Estimated by a model fitted to DFT

P4/nmm Ta2Se(001) on P63/mmc Be(0001); ML-r²SCAN+rVV10; work of separation (WoS) 0.54 J/m^2
orthorhombic platinum silicide (101) on a hexagonal beryllium oxide (10-10) substrate; ML-r²SCAN+rVV10 (remark: this method failed a lab check: work of separation); work of separation (WoS) 0.86 J/m^2
tetragonal CoPt (101) on a cubic HoTl (100) substrate; ML-r²SCAN+rVV10; work of separation (WoS) 3.86 J/m^2
cubic TbMg (110) on an orthorhombic Nb2B3 (010) substrate; ML-r²SCAN+rVV10; work of separation (WoS) 2.85 J/m^2
copper (111)/divanadium carbide (110); ML-r²SCAN+rVV10 (remark: this method has passed no lab check, and failed one on pairs that react); interfacial cleavage energy 3.38 J/m^2
cubic platinum diarsenide (100) on a cubic silver bromide (100) substrate; ML-r²SCAN+rVV10; work of separation (WoS) 0.85 J/m^2
monoclinic niobium diarsenide (20-1) on a cubic osmium monosilicide (110) substrate; ML-r²SCAN+rVV10 (remark: this method failed a lab check: work of separation); work of separation (WoS) 2.53 J/m^2
I4/mmm ZrH2(101) on Cmcm ZrSi2(021); ML-r²SCAN+rVV10; work of separation (WoS) 2.64 J/m^2
K(110) on SnO2(100) (rutile structure); ML-r²SCAN+rVV10 (remark: this method failed a lab check: a work of adhesion's change between two substrates); interfacial cleavage energy 1.44 J/m^2
tetragonal indium (110) on an orthorhombic AuSn4 (010) substrate; ML-r²SCAN+rVV10; work of separation (WoS) 0.86 J/m^2
cubic nickel monoaluminide (110) on a cubic lead titanate (100) substrate; ML-r²SCAN+rVV10 (remark: this method failed a lab check: work of separation); work of separation (WoS) 1.47 J/m^2
hexagonal magnesium (10-10) on a hexagonal zirconium diboride (10-11) substrate; ML-r²SCAN+rVV10; work of separation (WoS) 2.12 J/m^2
cubic silver (111) on a hexagonal cadmium selenide (11-20) substrate; ML-r²SCAN+rVV10 (remark: this method failed a lab check: work of separation); work of separation (WoS) 0.83 J/m^2
cubic nickel (111) on an orthorhombic Ag5SbS4 (110) substrate; ML-r²SCAN+rVV10 (remark: this method failed a lab check: work of separation); work of separation (WoS) 2.11 J/m^2
hexagonal tungsten carbide (10-10) on a monoclinic molybdenum dioxide (010) substrate; ML-r²SCAN+rVV10; work of separation (WoS) 1.4 J/m^2
AgMg (110)/lithium phosphate (010); ML-r²SCAN+rVV10 (remark: this method failed a lab check: a work of adhesion's change between two substrates); interfacial cleavage energy 0.53 J/m^2
lanthanum (111)/vanadium nitride (110); ML-r²SCAN+rVV10 (remark: this method has passed no lab check, and failed one on pairs that react); interfacial cleavage energy 3.21 J/m^2
cubic silver (110) on an orthorhombic BaPd (010) substrate; ML-r²SCAN+rVV10; work of separation (WoS) 1.26 J/m^2
magnesium (0001)/bismuth oxide (−101); ML-r²SCAN+rVV10 (remark: this method failed a lab check: a work of adhesion's change between two substrates); interfacial cleavage energy 1.1 J/m^2
monoclinic tantalum diantimonide (001) on an orthorhombic BaCu4S3 (021) substrate; ML-r²SCAN+rVV10 (remark: this method failed a lab check: work of separation); work of separation (WoS) 1.88 J/m^2
tetragonal Gd2BiO2 (101) on a cubic zirconium dodecaboride (100) substrate; ML-r²SCAN+rVV10; work of separation (WoS) 2.01 J/m^2
monoclinic neodymium diselenide (100) on a tetragonal Sr3Ti2O7 (001) substrate; ML-r²SCAN+rVV10; work of separation (WoS) 0.6 J/m^2
hexagonal aluminum nitride (10-10) on a trigonal magnesium chloride (0001) substrate; ML-r²SCAN+rVV10; work of separation (WoS) 0.32 J/m^2
strontium (111)/lanthanum gallate (100); ML-r²SCAN+rVV10 (remark: this method failed a lab check: a work of adhesion's change between two substrates); interfacial cleavage energy 1.87 J/m^2